ML-r²SCAN+rVV10 gives a K(110) coating on Sc₂O₃(110) (bixbyite structure) (remark: this method failed a lab check) a work of separation of 0.48 J/m². ML-r²SCAN+rVV10 gives Pb(001) on TiSi-ended Ti5Si3(0001) (Mn5Si3 structure) (remark: this method failed a lab check) a work of separation of 1.50 J/m². ML-r²SCAN+rVV10 gives a Mo(110) coating on Nb-terminated Nb₂AlC(0001) (211 MAX structure) (remark: this method failed a lab check) a work of separation of 5.43 J/m². ML-r²SCAN+rVV10 gives Cu(111) on TiB(101) (FeB structure) (remark: this method failed a lab check) a work of separation of 3.45 J/m². ML-r²SCAN+rVV10 gives Ir(111) on RuSi(110) (caesium chloride structure) (remark: this method failed a lab check) a work of separation of 4.57 J/m². ML-r²SCAN+rVV10 gives a Hf(0001) coating on Pd₂Si(10−11) (Fe2P structure) (remark: this method failed a lab check) a work of separation of 3.77 J/m². ML-r²SCAN+rVV10 gives a Cd(0001) coating on ThO₂(111) (fluorite structure) (remark: this method failed a lab check) a work of separation of 0.57 J/m². ML-r²SCAN+rVV10 gives Os(0001) on Ta-ended Ta2AlC(0001) (211 MAX structure) (remark: this method failed a lab check) a work of separation of 6.36 J/m². ML-r²SCAN+rVV10 gives a K(110) coating on ScB₂(10−11) (aluminium diboride structure) (remark: this method failed a lab check) a work of separation of 0.82 J/m². ML-r²SCAN+rVV10 gives a Cu(001) coating on SrSnO₃(001) (orthorhombic perovskite structure) (remark: this method failed a lab check) a work of separation of 1.61 J/m². ML-r²SCAN+rVV10 predicts that Y(0001) on MoO2(100) (tugarinovite structure) (remark: this method failed a lab check) has a work of separation of 3.40 J/m². ML-r²SCAN+rVV10 predicts that a Pb(001) coating on MgCO₃(10−14) (calcite structure) (remark: this method failed a lab check) has a work of separation of 0.28 J/m². ML-r²SCAN+rVV10 gives a Ni(001) coating on TaN-terminated Ta₂N(−12−11) (ε-Fe2N structure) (remark: this method failed a lab check) a work of separation of 4.57 J/m². ML-r²SCAN+rVV10 predicts that an Al(111) coating on CaO(001) (rock salt structure) (remark: this method failed a lab check) has a work of separation of 0.83 J/m². ML-r²SCAN+rVV10 predicts that an Au(001) coating on ReO₃(110) (rhenium trioxide structure) (remark: this method failed a lab check) has a work of separation of 0.49 J/m². ML-r²SCAN+rVV10 gives a Pb(001) coating on Sr₂TiO₄(001) (K2NiF4 structure) (remark: this method failed a lab check) a work of separation of 0.50 J/m².